Surrogate-model predictions

Cl at an interstitial site complexed with a Ru dopant on a C site in 4H-SiC [P63mc, no. 186] was studied in ML-estimated HSE, where its E_bind for neutral pair from neutral constituents (> 0 is attractive) equals 2.12 eV.